1. Ag2PS5 (Cm): ML-DFT (r2SCAN) formation energy -0.13 eV atom⁻¹
2. Si0.03125Ge0.96875/Si0.75Ge0.25 on GaAs(001): ML-HSE06 with spin–orbit coupling (remark: this method failed a lab check) conduction band offset of Si₀.₇₅Ge₀.₂₅ with respect to Si₀.₀₃₁₂₅Ge₀.₉₆₈₇₅ -0.52 eV
3. film of SrBa on amorphous HfSiO₄: ML-DFT (r2SCAN) (remark: a learned potential made the glass; this method failed a lab check) effective work function (EWF) 3.63 eV
4. monoclinic TiAsSe₄ (C2/m): ML-r2SCAN+rVV10 estimated band gap 0.00 eV
5. cubic MgRhPtIn(1 1 0) surface (F-43m): ML-DFT (PBEsol) work function Φ 4.56 eV
6. solid solution of osmium in gold at a temperature of 500 K: ML-DFT (r2SCAN) free energy of solute segregation to grain boundaries -0.10 eV
7. trigonal ZrFe₄Ga(20-21) surface (P-3m1): ML-DFT (r2SCAN) work function Φ 3.92 eV
8. triclinic BSe₂F₆(1 0 -1) surface (P-1): ML-r2SCAN+rVV10 ionization energy 7.64 eV
9. rhombohedral KInO₂(10-14) surface (R-3m), from the bulk band edges: ML-hybrid DFT (HSE06) ionization energy 5.34 eV
10. orthorhombic Nd₂Ti₃Mn₂₄Zn₂Mo(1 5 1) surface (Cmmm): ML-DFT (r2SCAN) surface energy 1.68 J m-2
11. VIr3 on AlP(001): ML-r2SCAN with HSE06 band edges (remark: this method failed a lab check) n-type Schottky barrier height 0.74 eV
12. orthorhombic BaLuKSe₃ (Cmcm): ML-hybrid DFT (HSE06) estimated band gap 2.62 eV
13. tetragonal zirconium disilicide(1 0 5) surface (I4₁/amd): ML-DFT (r2SCAN) work function Φ 4.24 eV
14. amorphous B71Si16Al13 oxide: ML-DFT (r2SCAN) (remark: a learned potential made the glass) dielectric constant κ (static) 3.79
15. GaP/AlAsSb (Sb fraction 0.5) interface grown on InAs(001): ML-HSE06 with spin–orbit coupling (remark: this method failed a lab check) valence band offset of GaP with respect to AlAs₀.₅Sb₀.₅ 0.16 eV
16. amorphous In54Sn36W10 oxide: ML-r2SCAN+rVV10 (remark: a learned potential made the glass) density (d) 6.82 g/cm3
17. rhombohedral Sr₃YCoS₆ (R-3c): ML-r2SCAN+U estimated band gap 1.75 eV
18. orthorhombic Sc₃Cu₂Ga₂ (Immm): ML-DFT (r2SCAN) formation energy -0.47 eV atom⁻¹
19. GaAsSb (Sb fraction 0.0625)/AlAs₀.₃₁₂₅P₀.₆₂₅Sb₀.₀₆₂₅ interface grown on GaAs(001): ML-HSE06 with spin–orbit coupling (remark: this method failed a lab check) valence band offset of GaAs₀.₉₃₇₅Sb₀.₀₆₂₅ with respect to AlAs₀.₃₁₂₅P₀.₆₂₅Sb₀.₀₆₂₅ 0.71 eV
20. triclinic Pd₂Ga₄Sb (P1): ML-DFT (r2SCAN) plasma frequency ωp 4.06 eV
21. amorphous tantalum silicon oxynitride (Si/(Ta+Si) = 0.4, N/(N+O) = 0.44): ML-r2SCAN with HSE06's shift (remark: a learned potential made the glass; this method failed a lab check) estimated Tauc optical gap 3.42 eV
22. monoclinic Al₁₆Si₂B₆O₃₇ (C2/m): ML-DFT (r2SCAN) mh* 10.1 m_0
23. cubic Al₆Fe₂SiNi₅ (P-43m): ML-DFT (r2SCAN) K0 160 GPa
24. trigonal MnHfTeO₆ (P-31c): ML-r2SCAN+U electron band mass 0.53 m_0